At the ML-r2SCAN+rVV10 level, a dilute solid solution of silicon in Bi (bismuth) [R-3m] shows a solution enthalpy referenced to the pure solute element of 1.23 eV. At the ML-r2SCAN+U+rVV10 level, Rb2Tl2HgBr2Cl2 [C2/m] shows an electron effective mass m* of 0.58 m₀. At the ML-r2SCAN+rVV10 level, amorphous Pb39In32Sn29 oxide (remark: a learned potential made the glass) shows a volumetric mass density of 7.27 g/cm³. According to ML-r²SCAN, TiNi3 on Ge(111) has an interface energy per unit area of 0.91 J/m². According to ML-r2SCAN+rVV10, amorphous Si48Zn35W14Hf3 oxide (remark: a learned potential made the glass) has a volumetric mass density of 4.11 g/cm³. According to ML-r²SCAN, a RbZn2(BO3)F2(0001) slab [R32] has a VBM depth below vacuum of 5.49 eV. According to ML-r2SCAN+rVV10, a CaPt4O5(120) slab [I4/m] has a surface energy of 1.30 J/m². According to ML-r2SCAN+rVV10, SrAgPuSe3 [Cmcm] has a ΔE_f of -1.63 eV/atom.